The following values are all machine-learning estimates of the named functional's results, rather than calculations or measurements. Some random noise has been added.

If you need the segregation energy (negative when the best interface site is more stable than a site inside the semiconductor) for the nitrogen-on-Si substitution at the plane of contact between PdGe and Si(111) (remark: an idealized interface), ML-r2SCAN gives -1.3 eV.
For the trapping energy (energy released when the neutral cluster binds one more neutral interstitial) of α-Ge containing an extra carbon atom between lattice sites attached to a cluster of three In substituted next to a vacancy, ML-HSE06 yields 4.0 eV.
Estimated neutral complex binding energy for sulfur substituting for Mo and hydrogen at a site normally held by Mo side by side in monolayer MoTe₂ (ML-HSE06): 1.2 eV.
If ML-HSE06 is used for Ni on In's site next to interstitial Ta in bixbyite In2O3 (Ia-3), the resulting binding energy (positive if they attract) (between neutral defects) is about 4.0 eV.
Question: For Ru(0001) on rutile-type TiO₂(110) with sulfur at 2.6 atoms per nm² between them (remark: not checked against measurements), what is the relaxed separation work in ML-r2SCAN? Answer: about 0.1 J/m².
For reference, the ML-r2SCAN dopant segregation energy (best interface site relative to the semiconductor interior, negative if the interface is preferred) for one zinc atom in an interstitial position where WGe₂ (MoSi2 type) meets Si(110) (remark: an idealized interface) is about -2.4 eV.
Property: segregation energy (dopant energy at the best interface site minus that inside the semiconductor); system: Zr₀.₇La₀.₃O₁.₈₅ on Si(001) with one molybdenum atom in an interstitial position at the interface (remark: an idealized interface; a learned potential made the glass); ML-r2SCAN value: 0.4 eV.
For indium substituting for Si at the interface of Ni₃Sb on Si(001) (remark: an idealized interface), the interface segregation energy expected from ML-r2SCAN is about -1.06 eV.
With exchange and correlation described by ML-r2SCAN, the solute segregation energy (energy with the dopant at its preferred interface site less that with it in the semiconductor) for interstitial chlorine in the interfacial region of PtGe₂/Ge(001) (remark: an idealized interface) is -1.66 eV.
With the ML-r2SCAN functional, the interface segregation energy (lowest-energy interface site minus semiconductor bulk site) for the bismuth-on-Si substitution located at the Si(001)/Si₀.₉Ge₀.₁O₂ boundary (remark: an idealized interface; a learned potential made the glass) works out to about -0.6 eV.
ML-HSE06 puts the binding energy (energy released on pairing) for neutral defects for the Ru-Pt pair (Ru_In–Pt_i) in bixbyite In2O3 at about 0.91 eV.
ML-r2SCAN work of adhesion (energy per area to part the interface into relaxed surfaces, leaving the impurity where the energy is lower) for the Os(0001)/PtCoO₂(01-12) boundary decorated with nitrogen impurities at 7.2e14 cm⁻² (remark: not checked against measurements): about 1.2 J/m².
